Machine-learning estimates, not calculations

formula, symmetry, system, theory, result
diamond cubic Si, Fd-3m, chlorine atom at an interstitial site beside substitutional indium on the silicon sublattice, ML-predicted HSE06, binding energy in the neutral charge state 1.66 eV
beta-Ga2O3, -, complex of a Hf atom occupying a Ga site and Hf at a Ga site, surrogate HSE06, binding energy of the +2 complex -0.32 eV